Estimated by a model fitted to DFT

[ML-predicted HSE06] hexagonal gallium nitride, Ti–B defect pair (Ti(Ga)–B(Ga)) (remark: shallow levels aren't counted): ε(0/+) − E_v = 2.8 eV
[estimated HSE06] rutile (titanium dioxide), Ge–F defect pair (Ge(Ti)–F(O)) (remark: shallow levels aren't counted): ε(0/+) − E_v = 3.08 eV
[surrogate HSE06] 4H-SiC (P63mc), interstitial Cr next to interstitial N (remark: shallow levels aren't counted): ε(+/2+) − E_v = 0.52 eV
[estimated HSE06] monoclinic ZrO2 (P21/c), N on O's site next to interstitial Fe (remark: shallow levels aren't counted): ε(5+/7+) − E_v = 1 eV
[ML-predicted HSE06] beta-silicon nitride, Mg–C defect pair (Mg(Si)–C(N)) (remark: shallow levels aren't counted): ε(3−/2−) − E_v = 3.81 eV
[surrogate HSE06] α-quartz GeO2 (P3121), Y on Ge's site next to interstitial Ni (remark: shallow levels aren't counted): ε(0/+) − E_v = 3.24 eV
[surrogate HSE06] wurtzite beryllium oxide (No. 186), N–vacancy defect pair (N(i)–V(Be)) (remark: shallow levels aren't counted): acceptor ionization energy (−/0) = 2.63 eV
[estimated HSE06] zinc-blende ZnTe, N–P defect pair (N(i)–P(Te)) (remark: shallow levels aren't counted): ε(2−/−) − E_v = 1.03 eV
[ML-estimated HSE06] germanium-I, vacancy–Zn defect pair (V(Ge)–Zn(Ge)) (remark: shallow levels aren't counted): ε(3−/2−) − E_v = 0.64 eV
[surrogate HSE06] HfO2 (Pca21), Ca on Hf's site next to Ti on Hf's site (remark: shallow levels aren't counted): ε(3−/2−) − E_v = 4.22 eV
[ML-predicted HSE06] zinc-blende ZnS, H–Y defect pair (H(i)–Y(Zn)) (remark: shallow levels aren't counted): ε(0/2+) − E_v = 1.56 eV
[estimated HSE06] alpha-Al2O3 (R-3c), Ca on Al's site next to Ga on O's site (remark: shallow levels aren't counted): acceptor ionization energy (−/0) = 4.29 eV
[ML-estimated HSE06] rhombohedral LaAlO3 (R-3c), W on La's site next to interstitial vanadium (V, which isn't a vacancy) (remark: shallow levels aren't counted): ε(5+/6+) − E_v = 1.84 eV
[ML-estimated HSE06] HfZrO4 (Pc), Te on O's site next to a vacancy of O, an ordered alloy (remark: shallow levels aren't counted): ε(+/2+) − E_v = 4.07 eV
[ML-HSE06] diamond cubic Si (Fd-3m), Ag on Si's site next to N on Si's site (remark: shallow levels aren't counted): ε(0/+) − E_v = 0.19 eV
[ML-HSE06] CaF2 (Fm-3m), Sr on Ca's site next to interstitial Na (remark: shallow levels aren't counted): ε(−/+) − E_v = 9 eV
[ML-HSE06] bixbyite In2O3 (Ia-3), B on In's site next to Be on In's site (remark: shallow levels aren't counted): acceptor ionization energy (−/0) = 1.48 eV
[surrogate HSE06] zinc-blende indium phosphide, S–Ge defect pair (S(P)–Ge(In)) (remark: shallow levels aren't counted): ε(0/2+) − E_v = 1.19 eV
[ML-estimated HSE06] wurtzite aluminum nitride (No. 186), Mn–vacancy defect pair (Mn(i)–V(Al)) (remark: shallow levels aren't counted): ε(+/2+) − E_v = 1.45 eV
[ML-predicted HSE06] tetragonal strontium titanate (No. 140), Cl–Mg defect pair (Cl(i)–Mg(Ti)) (remark: shallow levels aren't counted): ε(3−/2−) − E_v = 2.74 eV
[ML-HSE06] zinc-blende boron nitride, Ge–Ge defect pair (Ge(B)–Ge(B)) (remark: shallow levels aren't counted): ε(2−/−) − E_v = 5.78 eV
[estimated HSE06] zincite (zinc oxide), N–Be defect pair (N(O)–Be(Zn)) (remark: shallow levels aren't counted): ε(0/3+) − E_v = 0.78 eV
[ML-estimated HSE06] cubic boron arsenide, Cr–Sr defect pair (Cr(i)–Sr(B)) (remark: shallow levels aren't counted): ε(+/2+) − E_v = 0.11 eV
[ML-estimated HSE06] β-Ga2O3 (C2/m), Mo on Ga's site next to interstitial Ga (remark: shallow levels aren't counted): ε(4+/5+) − E_v = 1.17 eV
[estimated HSE06] InGaZnO4 (IGZO) (No. 10), Sc–Nb defect pair (Sc(Ga)–Nb(Zn)), ordered alloy (remark: shallow levels aren't counted): ε(+/2+) − E_v = 2.6 eV
[ML-HSE06] C (carbon) (No. 227), Ge–Ag defect pair (Ge(C)–Ag(C)) (remark: shallow levels aren't counted): ε(3−/2−) − E_v = 5.26 eV
[estimated HSE06] 2H-WS2 (P63/mmc), Ga on W's site next to Re on W's site (remark: shallow levels aren't counted): ε(2−/−) − E_v = 0.67 eV